Wherever a method is named below, the value is a machine-learned estimate of what it would give, not a calculation or measurement. Some random noise has been added.

Note on a film of Ru(0001) on RuO$_2$(101) (rutile structure) with Si at 9.3 atoms per nm² at the interface (remark: this method has passed no lab check, and failed one on pairs that react): interfacial work of separation (both surfaces relaxed, impurity retained by the one that binds it more strongly) with ML-predicted r2SCAN+rVV10 is 3.7 J/m².
Turning to a layer of Re(0001) on a substrate of NbN(001) (rock salt structure) with S impurities at 6.2e14 cm⁻² sandwiched between them (remark: this method has passed no lab check, and failed one on pairs that react), the ML-predicted r2SCAN+rVV10 interfacial work of separation (both surfaces relaxed, impurity retained by the one that binds it more strongly) amounts to 0.8 J/m².
What does ML-predicted r2SCAN+rVV10 give for the work of separation of a layer of Co(0001) on a substrate of ThO$_2$(111) (fluorite structure) with B at a coverage of 0.53 ML sandwiched between them (remark: this method failed a lab check: a work of adhesion's change between two substrates)? 1.3 J/m².
Based on ML-predicted DFT-r2SCAN, the work of adhesion (energy per area to part the interface into relaxed surfaces, leaving the impurity where the energy is lower) for the Ca(111)-on-Al-terminated Ti$_2$AlC(0001) (211 MAX structure) interface carrying 2.1 C atoms per square nanometre (remark: not checked against measurements) is estimated at about 1.85 J/m².
According to ML-predicted DFT-r2SCAN, the work of separation after relaxation for CoSi(110) (FeSi structure) covered first with Cl at 0.17 monolayer coverage and then with CuZn(110) (remark: not checked against measurements) equals 1.2 J/m².
ML-predicted DFT-r2SCAN puts the film-substrate work of separation (including relaxation, with the impurity remaining on the surface where it is more stable) for Ir(111) in contact with ZnTiO$_3$(0001) (ilmenite structure) across an interface containing 7.9 H atoms per square nanometre (remark: not checked against measurements) at 0.5 J/m².
Result for an overlayer of RuAl(110) on Al$_2$O$_3$(100) (β-gallia structure) with B at 1/4 monolayer coverage at the buried interface (remark: not checked against measurements), ML-predicted DFT-r2SCAN level, work of adhesion (energy per area to part the interface into relaxed surfaces, leaving the impurity where the energy is lower): 0.31 J/m².
The ML-predicted DFT-r2SCAN functional places the relaxed work of separation (cost per unit area of detaching the film, with the impurity on the more favourable face) for the In(101)/TiSi(001) (FeB structure) stack with 9.3 atoms of Cl per square nanometre between the layers (remark: not checked against measurements) at 0.2 J/m².
The relaxed work of separation for Ru(0001) in contact with SnO$_2$(110) (rutile structure) across an interface containing 4.7e14 atoms/cm² of F (remark: this method failed a lab check: a work of adhesion's change between two substrates), according to ML-predicted r2SCAN+rVV10, is 2.33 J/m².
The relaxed work of separation (cost per unit area of detaching the film, with the impurity on the more favourable face) that ML-predicted DFT-r2SCAN assigns to the Na(110)/LaAlO$_3$(11$\bar{2}$0) (rhombohedral perovskite structure) interface with S impurities at 6.2e14 cm⁻² (remark: not checked against measurements) is 1.0 J/m².
For a film of Ag(111) on SiO$_2$(111) (α-cristobalite structure) with 2.9e14 B atoms per square centimetre at the interface (remark: this method failed a lab check: a work of adhesion's change between two substrates), the impurity-modified work of separation at the ML-predicted r2SCAN+rVV10 level of theory is about 0.8 J/m².
The ML-predicted DFT-r2SCAN number for the work of separation after relaxation of the Ru(0001)/SrF$_2$(111) (fluorite structure) interface with S at a coverage of 0.56 ML (remark: not checked against measurements) is 0.1 J/m².
The ML-predicted r2SCAN+rVV10 value of the work of separation (relaxed separated slabs minus the joined interface, per unit area, with the impurity on its preferred side) for an interface holding 10.6 Cl atoms per square nanometre between TiN(001) and Si-terminated V$_3$Si(111) (A15 structure) (remark: this method has passed no lab check, and failed one on pairs that react) is 0.7 J/m².
